Rough figures, taken from calculations and perturbed at random.

Here the E_bind (isolated defects minus complex) for Al_{Hf}⁻ + Zr_{Hf}⁰ -> (Al_{Hf}-Zr_{Hf})⁻ for the Al_{Hf}–Zr_{Hf} pair in m-HfO₂ is given by approximate HSE06 as about -0.19 eV.
In the case of Ca on Al's site next to Li on Al's site in wurtzite AlN (P63mc), the E_bind (isolated defects minus complex) for Ca_{Al}⁰ + Li_{Al}⁰ -> (Ca_{Al}-Li_{Al})⁰ from approximate r2SCAN is about 0.77 eV.
System: the Hᵢ–Hᵢ pair in wurtzite AlN (P6₃mc, No. 186); functional: approximate r2SCAN; E_bind (isolated defects minus complex) for Hᵢ⁻ + Hᵢ⁻ -> (Hᵢ-Hᵢ)²⁻: -0.6 eV.
Property: E_bind (isolated defects minus complex) for N_{O}⁻ + V_{O}²⁺ -> (N_{O}-V_{O})⁺; system: the N_{O}–V_{O} pair in θ-Al₂O₃; approximate PBE0 value: 1.7 eV.
For the Si_{Ga}–Oᵢ pair in β-Ga₂O₃, we find the approximate HSE06 E_bind (isolated defects minus complex) for Fermi energy at the conduction band edge to be 1.5 eV.
Approximate HSE06 puts the E_bind (isolated defects minus complex) for Fermi energy at the conduction band edge for the O_{Se}–V_{Se} pair in 2H-WSe₂ at about 0.43 eV.
The entry for the S_{Ge}–Si_{Ge} pair in diamond-cubic Ge records the approximate HSE06 E_bind (isolated defects minus complex) for Fermi energy at mid-gap as about -0.1 eV.
Turning to the P_{N}–Nᵢ pair in wurtzite GaN (P6₃mc, No. 186), the approximate r2SCAN E_bind (isolated defects minus complex) for P_{N}⁰ + Nᵢ⁰ -> (P_{N}-Nᵢ)⁰ amounts to about 0.4 eV.
The approximate PBE0 result for the E_bind (isolated defects minus complex) for C_{O}²⁻ + Kᵢ⁺ -> (C_{O}-Kᵢ)⁻ of the C_{O}–Kᵢ pair in α-quartz SiO₂ is 3.4 eV.
